Surrogate-model predictions

ML-r²SCAN gives orthorhombic Nb$_3$TaMgN$_6$ (Pnna) a B$_0$ of 275 GPa. ML-r²SCAN predicts that orthorhombic Fe$_3$Cs$_2$S$_4$ (Ibam) has a B$_0$ of 33.9 GPa. ML-r2SCAN+rVV10 gives orthorhombic CdK$_2$Cl$_3$F (Immm) a B$_0$ of 29.6 GPa. ML-r2SCAN+rVV10 predicts that hexagonal Hf$_5$Ge$_3$B (P6$_3$/mcm) has a B$_0$ of 152 GPa.